Crystal, Theory, Remark, Result
"interface of β-Al0.25In0.5Ga1.25O3 with β-AlInxGa1−xO3 (x = 0.5), pseudomorphic on β-Al1.25In0.5Ga0.25O3(−201)", an ML model of a dielectric-dependent hybrid + spin-orbit coupling, this method failed a lab check, conduction band offset E_c(β-AlIn0.5Ga0.5O3) − E_c(β-Al0.25In0.5Ga1.25O3) 0.32 eV
"interface of PbTiO3 with YInO3, pseudomorphic on BaTiO3(001)", an ML model of a dielectric-dependent hybrid + spin-orbit coupling, this method failed a lab check, conduction band offset E_c(YInO3) − E_c(PbTiO3) 1.46 eV
Ba0.5Sr0.5Hf0.5Sn0.5O3/CaZrO3 on SrZr0.25Ti0.75O3(001), an ML model of a dielectric-dependent hybrid + spin-orbit coupling, this method failed a lab check, conduction band offset E_c(CaZrO3) − E_c(Ba0.5Sr0.5Hf0.5Sn0.5O3) -0.48 eV
"interface of β-Ga2O3 with β-AlGaO3, pseudomorphic on β-Ga2O3(010)", an ML model of a dielectric-dependent hybrid + spin-orbit coupling, this method failed a lab check, conduction band offset E_c(β-AlGaO3) − E_c(β-Ga2O3) 1.07 eV
"interface of β-Al0.5In0.25Ga1.25O3 with β-Al1.5In0.25Ga0.25O3, pseudomorphic on β-Ga2O3(010)", an ML model of a dielectric-dependent hybrid + spin-orbit coupling, this method failed a lab check, conduction band offset E_c(β-Al1.5In0.25Ga0.25O3) − E_c(β-Al0.5In0.25Ga1.25O3) 0.74 eV
"interface of KxAg1−xTaO3 (x = 0.5) with K0.5Ag0.5Ta0.75Sb0.25O3, pseudomorphic on SrTiO3(001)", an ML model of a dielectric-dependent hybrid + spin-orbit coupling, this method failed a lab check, conduction band offset E_c(K0.5Ag0.5Ta0.75Sb0.25O3) − E_c(K0.5Ag0.5TaO3) 0.12 eV
"interface of β-Al0.75In0.5Ga0.75O3 with β-Al1.25In0.25Ga0.5O3, pseudomorphic on β-Ga2O3(010)", an ML model of a dielectric-dependent hybrid + spin-orbit coupling, this method failed a lab check, conduction band offset E_c(β-Al1.25In0.25Ga0.5O3) − E_c(β-Al0.75In0.5Ga0.75O3) 0.80 eV
"interface of β-(AlxGa1−x)2O3 (x = 0.625) with β-(AlxGa1−x)2O3 (x = 0.25), pseudomorphic on β-Al0.75Ga1.25O3(010)", an ML model of a dielectric-dependent hybrid + spin-orbit coupling, this method failed a lab check, conduction band offset E_c(β-Al0.5Ga1.5O3) − E_c(β-Al1.25Ga0.75O3) -0.85 eV
"interface of β-(AlxGa1−x)2O3 (x = 0.625) with β-Al1.25In0.25Ga0.5O3, pseudomorphic on β-In0.25Ga1.75O3(−201)", an ML model of a dielectric-dependent hybrid + spin-orbit coupling, this method failed a lab check, conduction band offset E_c(β-Al1.25In0.25Ga0.5O3) − E_c(β-Al1.25Ga0.75O3) -0.20 eV
"interface of LaScO3 with PbZrxTi1−xO3 (x = 0.5), pseudomorphic on LaScO3(001)", an ML model of a dielectric-dependent hybrid + spin-orbit coupling, this method failed a lab check, conduction band offset E_c(PbZr0.5Ti0.5O3) − E_c(LaScO3) -2.10 eV
"interface of SrHfxSn1−xO3 (x = 0.75) with LaLuxY1−xO3 (x = 0.75), pseudomorphic on PbHfO3(001)", an ML model of a dielectric-dependent hybrid + spin-orbit coupling, this method failed a lab check, conduction band offset E_c(LaLu0.75Y0.25O3) − E_c(SrHf0.75Sn0.25O3) 0.88 eV
"interface of β-(InxGa1−x)2O3 (x = 0.125) with β-Al0.75In0.5Ga0.75O3, pseudomorphic on β-Al0.25In0.25Ga1.5O3(001)", an ML model of a dielectric-dependent hybrid + spin-orbit coupling, this method failed a lab check, conduction band offset E_c(β-Al0.75In0.5Ga0.75O3) − E_c(β-In0.25Ga1.75O3) 0.23 eV
"interface of SrSnxTi1−xO3 (x = 0.75) with PbZrO3, pseudomorphic on LaLuO3(001)", an ML model of a dielectric-dependent hybrid + spin-orbit coupling, this method failed a lab check, conduction band offset E_c(PbZrO3) − E_c(SrSn0.75Ti0.25O3) -0.14 eV
"interface of BaxSr1−xHfO3 (x = 0.5) with SrxPb1−xHfO3 (x = 0.5), pseudomorphic on LaScO3(001)", an ML model of a dielectric-dependent hybrid + spin-orbit coupling, this method failed a lab check, conduction band offset E_c(Sr0.5Pb0.5HfO3) − E_c(Ba0.5Sr0.5HfO3) -0.65 eV
"interface of β-AlGaO3 with β-(InxGa1−x)2O3 (x = 0.125), pseudomorphic on β-In0.25Ga1.75O3(001)", an ML model of a dielectric-dependent hybrid + spin-orbit coupling, this method failed a lab check, conduction band offset E_c(β-In0.25Ga1.75O3) − E_c(β-AlGaO3) -0.97 eV
"interface of AgNbO3 with LaAlxGa1−xO3 (x = 0.25), pseudomorphic on SrTiO3(001)", an ML model of a dielectric-dependent hybrid + spin-orbit coupling, this method failed a lab check, conduction band offset E_c(LaAl0.25Ga0.75O3) − E_c(AgNbO3) 2.71 eV
"interface of β-(ScxLu1−x)2O3 (x = 0.125) with β-(AlxGa1−x)2O3 (x = 0.375), pseudomorphic on β-Ga2O3(010)", an ML model of a dielectric-dependent hybrid + spin-orbit coupling, this method failed a lab check, conduction band offset E_c(β-Al0.75Ga1.25O3) − E_c(β-Sc0.25Lu1.75O3) -1.01 eV
β-Al0.25Ga1.75O3/β-Ga2O3 on β-Al1.25Ga0.75O3(010), an ML model of a dielectric-dependent hybrid + spin-orbit coupling, this method failed a lab check, conduction band offset E_c(β-Ga2O3) − E_c(β-Al0.25Ga1.75O3) -0.27 eV
"interface of β-AlxIn1−xGaO3 (x = 0.5) with β-(AlxGa1−x)2O3 (x = 0.375), pseudomorphic on β-Al0.25Ga1.75O3(010)", an ML model of a dielectric-dependent hybrid + spin-orbit coupling, this method failed a lab check, conduction band offset E_c(β-Al0.75Ga1.25O3) − E_c(β-Al0.5In0.5GaO3) 0.94 eV
"interface of β-AlGaO3 with β-(InxGa1−x)2O3 (x = 0.25), pseudomorphic on β-Al1.25Ga0.75O3(010)", an ML model of a dielectric-dependent hybrid + spin-orbit coupling, this method failed a lab check, conduction band offset E_c(β-In0.5Ga1.5O3) − E_c(β-AlGaO3) -1.77 eV
"interface of β-Sc2O3 with β-Al1.25In0.25Ga0.5O3, pseudomorphic on β-Ga2O3(010)", an ML model of a dielectric-dependent hybrid + spin-orbit coupling, this method failed a lab check, conduction band offset E_c(β-Al1.25In0.25Ga0.5O3) − E_c(β-Sc2O3) -0.62 eV
"interface of KTaO3 with BaxSr1−xHfO3 (x = 0.5), pseudomorphic on PrScO3(001)", an ML model of a dielectric-dependent hybrid + spin-orbit coupling, this method failed a lab check, conduction band offset E_c(Ba0.5Sr0.5HfO3) − E_c(KTaO3) 2.01 eV
β-Al1.25Ga0.75O3/β-Al0.75Ga1.25O3 on β-Al0.25Ga1.75O3(−201), an ML model of a dielectric-dependent hybrid + spin-orbit coupling, this method failed a lab check, conduction band offset E_c(β-Al0.75Ga1.25O3) − E_c(β-Al1.25Ga0.75O3) -0.46 eV
β-Al0.5In0.5GaO3/β-Al0.25Ga1.75O3 on β-Ga2O3(−201), an ML model of a dielectric-dependent hybrid + spin-orbit coupling, this method failed a lab check, conduction band offset E_c(β-Al0.25Ga1.75O3) − E_c(β-Al0.5In0.5GaO3) 0.07 eV